# ML estimates for known or invented materials (not calculations)

Calculations on Zn32SnC15 [Im-3m] with ML-r²SCANh yield a predicted band-gap energy of 0.00 eV.

Calculations on the (10-1) surface plane of Zr2NbSi [P21/m] with ML-r2SCAN yield a ΔE_H* (r2SCAN) of -1.07 eV.

Calculations on CuBe2CrO4 [P-3m1] with ML-r²SCAN+U and HSE06 yield an optical dielectric constant of 4.47.

Calculations on the (001) surface plane of Sr2CaY2Fe2Nb2P2N6S [I4/mmm] with ML-r2SCAN yield a surface energy γ of 0.56 J/m^2.